Estimated by a model fitted to DFT

We ran ML-estimated HSE06 on a N dopant on an O site adjacent to a Sn dopant on a Hf site (N_O–Sn_Hf) in monoclinic hafnium oxide in P2₁/c (remark: shallow levels aren't counted) and found that its E_c − ε(-1/+2) is 3.95 eV.